Surrogate-model predictions

Q: What does ML-r2SCAN+rVV10 give for orthorhombic platinum dioxide (010) covered by bcc tantalum(111) (remark: this method failed a lab check: work of separation)?
A: The work of separation is 6.5 J/m².

Q: What does ML-r2SCAN+rVV10 give for tetragonal nickel fluoride (100) covered by monoclinic scandium disilicate (010)?
A: The work of separation is 1.01 J/m².

Task: estimate the ML-r2SCAN+rVV10 result for orthorhombic strontium bismuth tantalate (100) covered by tetragonal barium titanate (100).
Answer: work of separation 1.63 J/m²

Task: estimate the ML-r2SCAN+rVV10 result for tetragonal InGaAs2(100) [zincblende (110)] covered by orthorhombic Pd7Se4(010) (remark: this method failed a lab check: work of separation).
Answer: work of separation 1.5 J/m²